Crystal; Space group; Functional; Predicted electronic band gap [eV]
trigonal Ba4Lu2ZnIr; No. 164; ML-r²SCAN+rVV10; 0.0
HfGa3; I4/mmm; ML-r2SCAN; 0.0
Y2PdZn16; R3m; ML-r2SCAN; 0.0
monoclinic V2Fe4Mg3C3; No. 15; ML-r2SCAN; 0.0